A fitted model's guesses for possibly hypothetical materials.

## R-3m Bi(01-12) on Fm-3m LaBi(100)
ML-r²SCAN+rVV10 results
remark: this method failed a lab check
ideal work of separation (W_sep): 0.7 J/m2

## monolayer PdS2 on CuZn(110)
ML-r²SCAN+rVV10 with HSE06 band edges results
remark: this method failed a lab check
Schottky barrier Φ_n: 0.6 eV

## YMn3Ga2 (P6/mmm, No. 191)
ML-DFT-r2SCAN results
predicted energy gap: 0.0 eV

## AgTa0.5Nb0.5O3/KTa0.75Nb0.25O3 on LaAl0.75Y0.25O3(001)
an ML model of a dielectric-dependent hybrid with spin–orbit coupling results
remark: this method failed a lab check
valence band discontinuity ΔE_v (positive if higher in the first layer): 1.0 eV